Estimates for ideal, clean interfaces

At the ML-r²SCAN+rVV10 level, a rhombohedral RbSmS₂ (112̄0)/hexagonal CdBr₂ (0001) [4H polytype] stack shows a work of separation of 0.3 J/m².

According to ML-r²SCAN+rVV10, Tl (0001) deposited on YVO₄ (100) (remark: this method failed a lab check: a work of adhesion's change between two substrates) has a work of separation of 0.5 J/m².

At the ML-r²SCAN+rVV10 level, a hexagonal Hf₅Al₃N (101̄0)/orthorhombic Sb₂Se₃ (100) stack (remark: this method failed a lab check: work of separation) shows a work of separation of 2 J/m².

According to ML-r²SCAN+rVV10, a cubic SmRh (110)/hexagonal YbSi₂ (101̄1) stack has a work of separation of 2.4 J/m².

At the ML-r²SCAN+rVV10 level, a cubic Ac (100)/cubic Sc₃InN (100) stack shows a work of separation of 1.6 J/m².

At the ML-r²SCAN+rVV10 level, P63/mmc NiSb(10-10) on Cc Cu2GeS3(010) (remark: this method failed a lab check: work of separation) shows a work of separation of 1 J/m².

According to ML-r²SCAN+rVV10, a hexagonal LiPd (101̄0)/rhombohedral RbTbSe₂ (101̄1) stack (remark: this method failed a lab check: work of separation) has a work of separation of 1 J/m².

According to ML-r²SCAN+rVV10, Pm-3m SrTl(100) on Fm-3m CaSe(100) (remark: this method failed a lab check: work of separation) has a work of separation of 0.8 J/m².

At the ML-r²SCAN+rVV10 level, a hexagonal Nb₃Se₄ (101̄0)/cubic ScPd₃ (110) stack shows a work of separation of 1.9 J/m².

According to ML-r²SCAN+rVV10, a hexagonal Ti₂InN (0001)/cubic LaP (100) stack (remark: this method failed a lab check: work of separation) has a work of separation of 2.6 J/m².

At the ML-r²SCAN+rVV10 level, a trigonal Ag₂F (101̄0)/tetragonal CuInS₂ (110) stack (remark: this method failed a lab check: work of separation) shows a work of separation of 1.2 J/m².

According to ML-r²SCAN+rVV10, a cubic Rh (110)/monoclinic Sc₂Si₂O₇ (110) stack (remark: this method failed a lab check: work of separation) has a work of separation of 1.3 J/m².